Crystal, Space group, Theory, Density [g/cm³]
TiZn3Ga2, No. 123, ML-r²SCAN, 7.0
Ca2CoSiO5, No. 46, ML-r²SCAN+U, 3.8
Ti2IBr2Cl, No. 31, ML-r²SCAN+U+rVV10, 4.1
Al6Se3S2O4, C2/c, ML-r²SCAN+rVV10, 3.5